README: all listed values are machine-learned estimates of what the stated method would give and should not be cited as calculations or measurements. Some random noise has been added.

For a system consisting of Pt3In on Si(001) with one vanadium atom in an interstitial position at the interface (remark: an idealized interface), the ML-estimated r²SCAN dopant segregation energy is -2.00 eV.
The value we adopt for the ML-estimated r²SCAN interfacial segregation energy (energy at the preferred interface site, taking the semiconductor interior as zero) of the Ta5Si3 (relaxed from COD 1528331)/SiGe(001) heterointerface hosting antimony substituting for Si (remark: an idealized interface) is about -0.99 eV.
The ML-estimated r²SCAN result for the segregation energy (final minus initial energy as the dopant leaves the semiconductor interior for the best interface site) of one titanium atom in an interstitial position in the interfacial region of Mo/SiGe(001) (remark: an idealized interface) is -1.86 eV.
The ML-estimated r²SCAN prediction for the segregation energy (minimum dopant energy over interface sites minus its energy within the semiconductor) of an extra nitrogen atom between lattice sites at the Er5Si3 (Mn5Si3 type)/Si(111) interface (remark: an idealized interface) is -3.5 eV.
Method: ML-estimated r²SCAN; property: minimum segregation energy (interface minus semiconductor interior, at the most favourable site); structure: gallium occupying one Si site in the interfacial region of Zr5Si3/Si(111) (remark: an idealized interface); value: -0.8 eV.
Using ML-estimated r²SCAN, we find that the segregation energy for carbon at an interstitial site located at the Ge(110)/YIn boundary (remark: an idealized interface) is -2.41 eV.
Next is substitutional zinc on the Si site where BeAu meets Si(111) (remark: an idealized interface), where ML-estimated r²SCAN puts the bulk-to-interface segregation energy at -1.2 eV.
Note that the ML-estimated r²SCAN dopant segregation energy (positive if the dopant prefers the semiconductor interior to every interface site) for a single manganese interstitial at the TiAl3/Ge(111) interface (remark: an idealized interface) is -2.5 eV.
In this work, the segregation energy per atom (most stable interface position minus a position inside the semiconductor) for one boron atom in place of a host Si atom where Pd meets Si(111) (remark: an idealized interface) at the ML-estimated r²SCAN level is -0.34 eV.
For the segregation energy (minimum dopant energy over interface sites minus its energy within the semiconductor) for the Na_i defect placed at the Zr3Au (relaxed from COD 1510331)-on-Ge(001) interface (remark: an idealized interface), the ML-estimated r²SCAN value is about -1.89 eV.
In ML-estimated r²SCAN, the segregation energy per dopant atom associated with beryllium at a site normally held by Si in the interfacial region of HfTiO4/Si(001) (remark: an idealized interface; a learned potential made the glass) is -0.8 eV.
Within ML-estimated r²SCAN, the bulk-to-interface segregation energy for an extra fluorine atom between lattice sites sitting between the YCu5 film and the Si(001) surface (remark: an idealized interface) comes to -2.05 eV.
Based on ML-estimated r²SCAN, the dopant segregation energy for aluminum on a host lattice site placed at the Hf3Si2-on-Si(111) interface (remark: an idealized interface) is estimated at -1.24 eV.
